{"formula": "NpNiSbS3", "sg": "Cmcm", "xc": "ML-r²SCAN", "minimum plasma frequency [eV]": 0.47}
{"formula": "Tm₂O₂S(0001)/Zn₃Mo₂O₉(001) stack", "xc": "ML-r2SCAN+rVV10", "shortest interfacial contact distance [Å]": 1.97}
{"formula": "tetragonal Mg₆Zn₃Fe₂Ag₁₃", "sg": "I4mm", "xc": "ML-r²SCAN", "C_abs/V of a small sphere in water (700–1350 nm) [μm²/μm³]": 2.70}
{"formula": "orthorhombic LaIr₃Al₅", "sg": "Pnma", "xc": "ML-r²SCAN", "minimum plasma frequency [eV]": 1.92}
{"formula": "monoclinic HgGe(PS₄)₂", "sg": "C2/m", "xc": "ML-r2SCAN + SOC", "valence-band spin-splitting strength α_v [eV Å]": 0.0000}
{"formula": "orthorhombic copper antimony ditelluride (CuSbTe₂)", "sg": "Pnma", "case": "interstitial Cu, at the chemical potential limit most favorable to the defect", "xc": "ML-r2SCAN+rVV10 with HSE06 band edges", "remark": "further charges may be stable", "defect formation energy at the valence band maximum (q = +1) [eV]": 0.36}
{"formula": "monoclinic Ca₂SrAl₂As₄", "sg": "C2/m", "xc": "ML-r2SCAN+rVV10", "C11 [GPa]": 93}
{"formula": "CuAuNpCl6", "sg": "P-31c", "xc": "ML-r2SCAN+rVV10 shifted to the HSE06 gap", "n_⊥c (λ = 589 nm)": 2.28}
{"formula": "triclinic FeReF₆", "sg": "P1̄", "xc": "ML-r2SCAN+U", "frequency of the highest longitudinal optical (LO) mode at the Γ point [cm-1]": 665}
{"formula": "triclinic Ce₂PuB₄S₆O₆", "sg": "P1̄", "xc": "ML-r²SCAN", "CB1–CB2 separation within the CBM spin channel [eV]": 0.01}
{"formula": "C22H34Nb2Lu2O20", "sg": "Pmmn", "xc": "ML-r2SCAN+rVV10", "minimal lattice thermal conductivity (k_min) [W/mK]": 0.94}
{"formula": "Ti2HfIr", "sg": "Fm-3m", "xc": "ML-r²SCAN", "modulus of elasticity [GPa]": 145}
{"formula": "orthorhombic C₂H₂CdIN₃Se", "sg": "Pbcn", "xc": "ML-r2SCAN+rVV10", "crystal binding energy relative to isolated atoms [eV atom⁻¹]": 4.17}
{"formula": "SrHfZrSc2Ir4", "sg": "F-43m", "xc": "ML-r²SCAN", "spectral reflectance R(λ) at 650 nm [%]": 56.1}
{"formula": "orthorhombic Sc₂Fe₃", "sg": "Cmce", "xc": "ML-r²SCAN", "maximum integrated spin magnetization within an atomic sphere [Bohr magnetons]": 2.54}
{"formula": "trigonal InPtSb", "sg": "P3m1", "xc": "ML-r2SCAN+rVV10", "predicted E_gap with SO coupling [eV]": 0.00}